# Learned estimates of DFT results (not simulated directly)

rhombohedral BaRh4O8(10-14) surface in #166 | ML-r²SCAN | surface energy 0.92 J/m^2
hexagonal TaB2(10-11) surface in #191 | ML-RPBE | H adsorption energy (RPBE) -0.01 eV
2L-Nb3WSe8 | ML-r²SCAN+rVV10 (remark: this method failed a lab check) | ideal work of separation 0.371 J/m^2
As18In14Ge12Se32Te24 glass | ML-r²SCAN+D3 (remark: a learned potential made the glass) | formation energy -0.17 eV per atom